Machine-learning estimates, not calculations

{"compound": "c-Si", "system": "Cu replacing a Si atom beside Bi substituting for Si", "method": "surrogate HSE06", "remark": "shallow levels aren't counted", "+1/0 charge-state transition energy above the VBM [eV]": 0.1}
{"compound": "wurtzite ZnO", "space_group": "P63mc", "system": "B_Zn substitutional defect directly beside Zr at a site normally held by Zn", "method": "surrogate HSE06", "defect-pair binding energy for B_Zn(+1) + Zr_Zn(+2) → B_Zn–Zr_Zn(+3) [eV]": -0.61}